Machine-learning estimates, not calculations

Calculations on Mg on Hf's site next to Si on Hf's site in HfSiO4 (I41/amd) with estimated HSE06 (remark: shallow levels aren't counted) yield an energy of the -1/-2 transition above the valence band top of 1.41 eV. Calculations on the 1NN complex of Mg substituting for Si with a single Si interstitial in 4H-SiC (P63mc) with ML-HSE06 yield a binding energy of the complex formed via Mg_Si(0) + Si_i(+2) → Mg_Si–Si_i(+2) of 2.52 eV. With ML-predicted HSE06, we obtain for substitutional Mg on the Zn sublattice paired with interstitial Mn in crystalline InGaZnO4, with Ga and Zn ordered in rows a binding energy for all-neutral constituents of 0.04 eV. Calculations on a nearest-neighbor pair of a manganese interstitial and germanium on the silicon site in c-Si with estimated HSE06 (remark: shallow levels aren't counted) yield a +1/0 thermodynamic level (from VBM) of 1 eV. Calculations on the 1NN complex of one N atom in an interstitial position with an interstitial N atom in wurtzite ZnO with estimated HSE06 (remark: shallow levels aren't counted) yield a +1/0 level relative to the VBM of 1.24 eV. Calculations on a C atom occupying a N site next to Y on the Si site in Si2N2O (Cmc21) with surrogate HSE06 (remark: shallow levels aren't counted) yield a transition level above valence band (+2/+1) of 0.48 eV. Calculations on Nb replacing a Hf atom paired with a Sn_Hf substitution in polar orthorhombic HfO2 with ML-estimated HSE06 yield a binding energy of the -5 complex of -0.46 eV. Calculations on the C_O substitutional defect paired with one In atom in place of a host Al atom at nearest-neighbour distance in alpha-Al2O3 with ML-predicted HSE06 (remark: shallow levels aren't counted) yield a +2/0 ionization level above the VBM of 2.92 eV. With ML-estimated HSE06, we obtain for the As_Zr-In_Zr pair in baddeleyite (ZrO2) a charge-conserving binding energy for As_Zr(-3) + In_Zr(-1) → As_Zr–In_Zr(-4) of -0.28 eV. Calculations on the nearest-neighbour configuration of one S atom in place of a host O atom and the F_i defect in bixbyite In2O3 (Ia-3) with ML-HSE06 yield a fixed-charge binding energy for S_O(+2) + F_i(-1) → S_O–F_i(+1) of 1.32 eV. With ML-HSE06, we obtain for a complex of a barium atom occupying an yttrium site and an oxygen interstitial in cubic Y2O3 (Ia-3) (remark: shallow levels aren't counted) a transition level above valence band (+1/0) of 1.03 eV. With ML-estimated HSE06, we obtain for F occupying one O site paired with substitutional Fe on the Mg site at nearest-neighbour distance in rock-salt MgO (remark: shallow levels aren't counted) a transition level above valence band (+1/0) of 5.31 eV. With ML-HSE06, we obtain for a vacancy of O next to interstitial Cl in fluorite CeO2 a fixed-charge binding energy (q = +4) of 0.22 eV. With surrogate HSE06, we obtain for the F_i defect and N substituting for C on neighbouring sites in diamond (remark: shallow levels aren't counted) a 0/-1 level, VBM-referenced of 4.62 eV. Calculations on the Li_i defect paired with W on the Ga sublattice at nearest-neighbour distance in β-Ga2O3 with ML-HSE06 yield a reaction energy gain for W_Ga(+3) + Li_i(+1) → W_Ga–Li_i(+4) of -1.01 eV. Calculations on the Sc_W substitutional defect immediately neighbouring interstitial C in bulk 2H-WSe2 with ML-predicted HSE06 yield a binding energy (Fermi level at the valence band's top) of 1.48 eV.